Machine-learning estimates, not calculations

| compound | system | method | migration barrier [eV] |
|---|---|---|---|
| 4H-SiC | migration of the Re_C–V_C pair, q=-2 | ML-r2SCAN meta-GGA | 3.85 |